Source of all values: a machine-learned model estimating the named method's output, not calculations or measurements. Some random noise has been added.

For the Hf interstitial located at the Si(110)/Ta boundary (remark: an idealized interface), the ML-r2SCAN solute segregation energy (energy with the dopant at its preferred interface site less that with it in the semiconductor) is about -2.9 eV.
If ML-r2SCAN is used for the interface between Mo(110) and ζ-Fe2N-type W2C(111) containing 8.2e14 atoms/cm² of S (remark: not checked against measurements), the resulting relaxed work of separation is 1.6 J/m².
Turning to Pt(001) on Hf-ended orthorhombic perovskite-type SrHfO3(010) with Cl at a dose of 1.2e15 cm^-2 trapped beneath the film (remark: this method failed a lab check: a work of adhesion's change between two substrates), the ML-r2SCAN+rVV10 work of separation (relaxed, with the impurity staying on whichever surface gives the lower energy) amounts to 1.0 J/m2.
With the ML-r2SCAN functional, the segregation energy (negative when the best interface site is more stable than a site inside the semiconductor) for an extra Cl atom between lattice sites at the interface that Ge(111) forms with Hf5Ge3 (Mn5Si3 type) (remark: an idealized interface) works out to -3.9 eV.
For As on the W sublattice with Zr substituting for W as its nearest neighbour in monolayer WSe2, the binding energy (cost of moving the two defects far apart, all species neutral) expected from ML-HSE06 is about 0.7 eV.
Going by ML-r2SCAN, the relaxed work of separation for CuAu(101) on LiF(001) (rock salt structure) with 1.3e15 Cl atoms per square centimetre between them (remark: not checked against measurements) should be 0.1 J/m2.
For TiN(001)/TiSi-ended Ti5Si3(0001) (Mn5Si3 structure) with B at 0.43 monolayer coverage between film and substrate (remark: not checked against measurements), we find the ML-r2SCAN interfacial work of separation to be 1.98 J/m².
For a film of Re(0001) on Ta-ended CuAl2-type Ta2B(001) with an amount of Mn equivalent to 3/4 ML at the interface (remark: not checked against measurements), ML-r2SCAN gives the relaxed work of separation as 4.8 J/m2.
Q: What is the ML-r2SCAN+rVV10 relaxed film-substrate work of separation for an interface holding 13.9 S atoms per square nanometre between W(110) and delafossite-type PtCoO2(11-20) (remark: this method has passed no lab check, and failed one on pairs that react)? A: 1.6 J/m².
ML-HSE06 interstitial-to-cluster binding energy for an interstitial O atom added to the Si2V complex in Ge (remark: all defects neutral): 3.3 eV.
The ML-HSE06 data give the association energy (energy released on pairing, with all species neutral) for SiGe, ordered as zinc blende (the real alloy is random) containing an interstitial Al atom and an interstitial Zr atom as nearest neighbours as 1.00 eV.
The ML-HSE06 functional places the neutral-state binding energy for a complex of the V_Ge defect and the Ru-on-Ge substitution at nearest-neighbour separation in quartz-type GeO2 at about 3.6 eV.
Our ML-HSE06 estimate of the pairing energy (isolated neutral defects minus neutral pair, positive if bound) for interstitial N and substitutional H on the As site side by side in zinc-blende GaAs is 3.6 eV.
